Estimated by a model fitted to DFT

monoclinic gallium oxide, Sc(Ga)-Fe(Ga) complex
functional: ML-predicted hybrid DFT (HSE06)
Eb (Fe(Ga) (q = +1) + Sc(Ga) (q = 0) ⇌ (Fe(Ga)-Sc(Ga)) (q = +1), isolated defects minus complex): 0.11 eV

4H-silicon carbide [P6_3mc], Pt(C)-P(Si) complex
functional: ML-hybrid DFT (HSE06)
Eb (P(Si) (q = +1) + Pt(C) (q = 0) ⇌ (P(Si)-Pt(C)) (q = +1), isolated defects minus complex): 0.87 eV

gallium nitride, V(N)-Sr(Ga) complex
functional: estimated hybrid DFT (HSE06)
Eb (Sr(Ga) (q = 0) + V(N) (q = +2) ⇌ (Sr(Ga)-V(N)) (q = +2), isolated defects minus complex): 2.73 eV

zinc-blende ZnSe [F-43m], B on Zn's site next to Cl on Se's site
functional: ML-predicted hybrid DFT (HSE06)
Eb (B(Zn) (q = +1) + Cl(Se) (q = +1) ⇌ (B(Zn)-Cl(Se)) (q = +2), isolated defects minus complex): -0.32 eV